Estimated by a model fitted to DFT

fcc Pt(100) grown on cubic ScPt(110); surrogate r²SCAN+rVV10; work of separation per unit area: 4.7 J m⁻²
orthorhombic YGe(010) grown on tetragonal NbAs(103); surrogate r²SCAN+rVV10; work of separation per unit area: 1.9 J m⁻²
Pm-3m AuZn(110) on P-62m Pt2Ge(11-21); surrogate r²SCAN+rVV10; work of separation per unit area: 2.5 J m⁻²
tetragonal Mo2B(001) grown on L12 NbIr3(100); surrogate r²SCAN+rVV10; work of separation per unit area: 6.6 J m⁻²
Ni(001) deposited on CeO2(111); surrogate r²SCAN+rVV10 (remark: this method failed a lab check: a work of adhesion's change between two substrates); interface separation energy: 2 J m⁻²
Fm-3m NbN(100) on Pm-3m CsPbCl3(100); surrogate r²SCAN+rVV10 (remark: this method failed a lab check: work of separation); work of separation per unit area: 0.7 J m⁻²
cubic Co2MnGa(110) grown on hexagonal Ti3Se4(10-10); surrogate r²SCAN+rVV10; work of separation per unit area: 1.9 J m⁻²
hexagonal NiSb(0001) grown on cubic ZrC(100); surrogate r²SCAN+rVV10; work of separation per unit area: 3 J m⁻²
orthorhombic ZrGe2(021) grown on tetragonal Bi2O2Te(103); surrogate r²SCAN+rVV10 (remark: this method failed a lab check: work of separation); work of separation per unit area: 1.3 J m⁻²
P63/m Ti3Se4(10-10) on P-43m Cu3TaTe4(110); surrogate r²SCAN+rVV10 (remark: this method failed a lab check: work of separation); work of separation per unit area: 0.9 J m⁻²
Pm-3m VIr3(110) on Pnnm NiSb2(010); surrogate r²SCAN+rVV10; work of separation per unit area: 3.3 J m⁻²
perovskite LaLuO3(100) grown on cubic BaSnO3(110); surrogate r²SCAN+rVV10; work of separation per unit area: 3 J m⁻²
η′-Cu6Sn5(100) grown on L12 CuAu3(100); surrogate r²SCAN+rVV10; work of separation per unit area: 2.4 J m⁻²
P6/mmm LaGa2(0001) on Pnma GdScO3(110); surrogate r²SCAN+rVV10 (remark: this method failed a lab check: work of separation); work of separation per unit area: 1.6 J m⁻²
F-43m BN(110) on P-3m1 Li2CeP2(0001); surrogate r²SCAN+rVV10; work of separation per unit area: 0.9 J m⁻²
orthorhombic MgTe2O5(001) grown on tetragonal CuGaS2(110); surrogate r²SCAN+rVV10; work of separation per unit area: 0.6 J m⁻²
cubic NaCl(100) grown on cubic Rb2PtCl6(110); surrogate r²SCAN+rVV10; work of separation per unit area: 0.1 J m⁻²
Pm-3m ScPd3(111) on R-3 MgPSe3(0001); surrogate r²SCAN+rVV10 (remark: this method failed a lab check: work of separation); work of separation per unit area: 1.1 J m⁻²
fcc Rh(100) grown on orthorhombic Ru2Si(001); surrogate r²SCAN+rVV10; work of separation per unit area: 4.8 J m⁻²
hexagonal NiSb(0001) grown on proustite Ag3AsS3(11-20); surrogate r²SCAN+rVV10 (remark: this method failed a lab check: work of separation); work of separation per unit area: 1.8 J m⁻²
Fm-3m Cu(110) on Pnma YScO3(110); surrogate r²SCAN+rVV10 (remark: this method failed a lab check: work of separation); work of separation per unit area: 1.2 J m⁻²
tetragonal Ta2B(211) grown on cubic YbHg(100); surrogate r²SCAN+rVV10; work of separation per unit area: 2.6 J m⁻²
Pnma CoB(210) on Pm-3m TbMg(100); surrogate r²SCAN+rVV10; work of separation per unit area: 3.6 J m⁻²
Nb(110) deposited on C-terminated W2C(110); surrogate r²SCAN+rVV10 (remark: this method has passed no lab check, and failed one on pairs that react); interface separation energy: 4.5 J m⁻²
orthorhombic NiGe(001) grown on B20 PdGa(100); surrogate r²SCAN+rVV10; work of separation per unit area: 2.2 J m⁻²
cubic CaS(100) grown on cubic Ba2MgWO6(100); surrogate r²SCAN+rVV10; work of separation per unit area: 1.5 J m⁻²
tetragonal V3B2(110) grown on tetragonal Ir3Si(110); surrogate r²SCAN+rVV10; work of separation per unit area: 6.6 J m⁻²
tetragonal CoPt(101) grown on tetragonal Ti2N(111); surrogate r²SCAN+rVV10; work of separation per unit area: 4.5 J m⁻²
cubic Xe(110) grown on monoclinic ZrO2(11-1); surrogate r²SCAN+rVV10; work of separation per unit area: 0.2 J m⁻²
I-42m V3S(110) on Pm-3m LaMg(110); surrogate r²SCAN+rVV10; work of separation per unit area: 2.2 J m⁻²
P42/mnm ZnF2(100) on R-3m KLuS2(10-11); surrogate r²SCAN+rVV10; work of separation per unit area: 0.8 J m⁻²
Ir(001) on TiSi2(111) (C54 structure); surrogate r²SCAN+rVV10 (remark: this method has passed no lab check, and failed one on pairs that react); interface separation energy: 5.1 J m⁻²